| compound | space group | system | functional | remark | result |
|---|---|---|---|---|---|
| amorphous Ta/Sr-doped ZrO2 (8 cation % Ta and 8 cation % Sr) | - | - | ML-r²SCAN+rVV10 | a learned potential made the glass | formation energy per atom -3.6 eV/atom |
| Pt2NiGe | P4/mmm | - | ML-r2SCAN meta-GGA | - | predicted band-gap energy 0.0 eV |
| Ni6CoMo (106) | Amm2 | - | ML-r2SCAN meta-GGA | - | ΔE_CO* (r2SCAN) -2.1 eV |
| fcc Cu(111) deposited on orthorhombic SrZrO3(010) | - | - | ML-r²SCAN+rVV10 with HSE06 band edges | this method failed a lab check | n-SBH 1.9 eV |
| YTeO6N | Cmce | - | ML-r²SCAN+rVV10 | - | E_f -1.7 eV/atom |
| InSi3Sn3Ge24C9 | Cc | - | ML-GGA-PBEsol | - | bulk modulus B 86 GPa |
| MgBa2Sb2 (210) | Ibam | - | ML-r²SCAN+rVV10 | - | IP 3.4 eV |
| Li2La2Tl2O7 | Fdd2 | at 300 K | ML-r²SCAN+U | - | isotopically pure lattice thermal conductivity 2.0 W/(m K) |
| K3SbSe3 | Pmn2_1 | T/K = 300 | ML-r²SCAN+rVV10 | - | isotopically pure lattice thermal conductivity 0.5 W/(m K) |
| In5AlS9 | P1 | - | ML-r²SCAN+rVV10 | - | hole mass 2.5 m0 |
| Li2BeMo2Si3N8 | P63/mmc | - | ML-r²SCAN+rVV10, quasi-harmonic to first order | - | mean linear thermal expansion coefficient at 300 K from r2SCAN 6 ppm/°C |
| Na3Sr3BeGeSe5 | P1 | Na on Sr's site | ML-r²SCAN+rVV10 with HSE06 band edges | further charges may be stable | (+/0) level relative to the valence band maximum 0.4 eV |